{"compound": "CsRb3Ag2Bi2", "space_group": "Pm", "method": "ML-r2SCAN+rVV10", "cohesive energy including spin-orbit coupling [eV/atom]": 2.10}
{"compound": "monoclinic Hg2MoO8W", "space_group": "Pc, No. 7", "method": "ML-DFT (r2SCAN)", "cohesive energy including spin-orbit coupling [eV/atom]": 4.69}
{"compound": "orthorhombic Nb3Pt4Ti", "space_group": "Pmmm, No. 47", "method": "ML-DFT (r2SCAN)", "cohesive energy including spin-orbit coupling [eV/atom]": 6.33}
{"compound": "monoclinic CGe2Mo2Y2", "space_group": "C2/m, No. 12", "method": "ML-DFT (r2SCAN)", "cohesive energy including spin-orbit coupling [eV/atom]": 5.61}
{"compound": "rhombohedral Ba3Ga7Sb2", "space_group": "R-3m, No. 166", "method": "ML-DFT (r2SCAN)", "cohesive energy including spin-orbit coupling [eV/atom]": 3.04}
{"compound": "monoclinic Au8BaIrPd2Sr6", "space_group": "P2/m, No. 10", "method": "ML-DFT (r2SCAN)", "cohesive energy including spin-orbit coupling [eV/atom]": 3.80}
{"compound": "hexagonal N2SbSnTi4", "space_group": "P-6m2, No. 187", "method": "ML-DFT (r2SCAN)", "cohesive energy including spin-orbit coupling [eV/atom]": 5.35}
{"compound": "tetragonal AsCl4PRh2", "space_group": "P-42c, No. 112", "method": "ML-r2SCAN+rVV10", "cohesive energy including spin-orbit coupling [eV/atom]": 3.66}